Surrogate-model predictions

According to surrogate r2SCAN+rVV10, the interface between CuPd(110) and corundum-structured In2O3(11−20) (remark: this method failed a lab check: a work of adhesion's change between two substrates) has an ideal work of separation (W_sep) of 1.51 J/m². According to surrogate r2SCAN+rVV10, Mg(0001) (P6_3/mmc) on top of Cr3C(001) (Pnma) has a separation work of 3 J/m². At the surrogate r2SCAN+rVV10 level, I4/mmm ZrAl3(001) on Fm-3m Au(111) shows a separation work of 2.93 J/m². According to surrogate r2SCAN+rVV10, HoTl(100) (Pm-3m) on top of ThIr5(0001) (P6/mmm) has a separation work of 4.86 J/m². At the surrogate r2SCAN+rVV10 level, Fm-3m YP(100) on Cmcm Pd3Te2(010) shows a separation work of 1.67 J/m². According to surrogate r2SCAN+rVV10, AlInAs2(112) (P-4m2) [zincblende (110)] on top of AgGaS2(101) (I-42d) has a separation work of 0.93 J/m². According to surrogate r2SCAN+rVV10, Nb(111) (Im-3m) on top of Ba3SnO(100) (Pm-3m) has a separation work of 2.03 J/m². At the surrogate r2SCAN+rVV10 level, the interface between Pb(111) and CdF2(110) (remark: this method failed a lab check: a work of adhesion's change between two substrates) shows an ideal work of separation (W_sep) of 0.65 J/m².